About these data: all values are estimated by a machine-learned model of the named method and are neither calculated nor measured. Some random noise has been added.

The table lists the ML-predicted HSE06 hybrid DFT binding energy of the complex for neutral defects (positive if bound) for substitutional Cl on the As site paired with an As vacancy in zinc-blende AsGa as 1.7 eV.
What does ML-predicted HSE06 hybrid DFT give for the binding energy (positive if they attract) (between neutral defects) of C on As's site next to Re on Al's site in zinc-blende AlAs (F-43m)? about 0.6 eV.
We consider Si on N's site next to Ta on B's site in BN (F-43m), for which the ML-predicted HSE06 hybrid DFT binding energy (energy released on pairing) for neutral pair from neutral constituents is 3.73 eV.
We report the ML-predicted HSE06 hybrid DFT pairing energy (neutral pair from neutral constituents, > 0 is attractive) for a phosphorus vacancy defect adjacent to chlorine on the phosphorus site (Vac_P–Cl_P) in gallium(III) phosphide as 1.42 eV.
Within the ML-predicted HSE06 hybrid DFT approximation, the binding energy (positive if they attract) (between neutral defects) for a vacancy of S next to Se on S's site in zinc-blende ZnS (F-43m) takes the value 1.0 eV.
System: a defect pair of the S interstitial and the Mo interstitial (S_i–Mo_i) in rutile tin dioxide (P4_2/mnm, No. 136); functional: ML-predicted HSE06 hybrid DFT; complex binding energy (neutral defects, isolated defects minus complex): about 2.2 eV.
The binding energy E_b for neutral pair from neutral constituents (positive = bound) for the Moᵢ–Pd_{Ge} center in tetragonal GeO₂, according to ML-predicted HSE06 hybrid DFT, is 4.7 eV.
In the case of the platinum–platinum complex (Pt<sub>i</sub>–Pt<sub>i</sub>) in corundum (Al<sub>2</sub>O<sub>3</sub>), the binding energy (positive if they attract) (between neutral defects) from ML-predicted HSE06 hybrid DFT is 2.92 eV.
Based on ML-predicted HSE06 hybrid DFT, the binding energy (positive if they attract) (between neutral defects) for the (Li_{i}–Br_{O}) defect complex in corundum (aluminium oxide) is estimated at -0.7 eV.
System: a nearest-neighbor Al_{Ge}–Si_{O} pair in α-quartz GeO₂; functional: ML-predicted HSE06 hybrid DFT; binding energy of the complex (> 0 is attractive) for neutral pair from neutral constituents: 2.30 eV.
If you need the pairwise binding energy for an adsorbed Mo atom and a single vanadium atom replacing Mo side by side in ML MoS2 (remark: all defects neutral), ML-predicted HSE06 hybrid DFT gives 2.0 eV.
For the binding energy (positive if they attract) (between neutral defects) of Br on O's site next to Li on La's site in hexagonal La2O3 (P-3m1), ML-predicted HSE06 hybrid DFT yields about 4.5 eV.
For the pairing energy for neutral pair from neutral constituents (isolated defects minus complex) of Mo_{i}–V_{O} in A-La2O3, ML-predicted HSE06 hybrid DFT yields 1.1 eV.
Going by ML-predicted HSE06 hybrid DFT, the complex binding energy for neutral defects (energy cost of separating the pair) for the Pd<sub>Y</sub>-V<sub>O</sub> associate in C-type yttria should be 2.2 eV.
Q: What is the ML-predicted HSE06 hybrid DFT binding energy Eb (energy released on pairing) for neutral defects for a vacancy of B next to Ag on B's site in cubic BAs (F-43m)? A: 2.11 eV.
